Estimates, from a fitted model

# ML-estimated thermal conductivity [W/(m K)]; ML-estimated enthalpy of formation [eV/atom]
ZrGe, 16.2, -0.92
ZrAlIr, 12.2, -0.94
selenium(IV) fluoride (SeF$_4$), 1.28, -1.68
SrIF$_5$, 0.80, -2.59
Se$_{0.08}$O$_{0.92}$, 2.03, 0.07
SbCu5, 42.2, 0.00
Mg$_3$Al$_2$Ge$_3$O$_{12}$, 4.30, -2.75
In$_{0.99}$Ga$_{0.01}$AgS$_2$, 1.33, -0.53
Cu$_3$NbS$_{3.83}$Se$_{0.17}$, 3.56, -0.71
NaSm2Sb3O11, 2.42, -2.43
La3BiO6, 1.59, -3.08
AgMg$_2$GaTe$_4$, 1.38, -0.66
NaEuSe$_2$, 1.90, -1.75
Zr$_{0.85}$Ti$_{0.15}$CoSb, 11.4, -0.76
Ca$_{0.98}$Mg$_{0.02}$CO$_3$, 2.33, -2.52
Sc$_{0.98}$Yb$_{1.02}$Si$_2$O$_7$, 4.88, -3.51
Al$_{1.94}$BeCr$_{0.06}$O$_4$, 22.5, -3.38
Mn$_3$Se$_6$Si$_2$ (P$\bar{3}$1c), 3.10, -0.70
Cs$_2$CrCu$_{10}$GeSe$_9$, 0.63, -0.48
Ga$_5$Te$_8$, 2.02, -0.57
Hf5Si2Au2, 10.9, -0.70
CuCdBi (F$\bar{4}$3m), 33.7, 0.01
monoclinic AsRbS2 (#14), 1.19, -0.74
LaOPSe2, 1.67, -1.84
ZnCo3Br2I6, 0.97, -0.51
Bi$_3$Ti$_5$Al$_{15}$O$_{37}$ (Cc), 2.76, -3.09
SiTe$_3$Mo, 1.66, -0.29
CsRb5S3, 0.92, -1.27
TmZn3Si3SbAs6, 2.46, -0.38
SbVFe$_2$, 9.3, -0.12
Zr$_3$Cd$_4$Se$_{10}$, 1.04, -1.11
KGaGe$_3$Se$_8$, 0.68, -0.60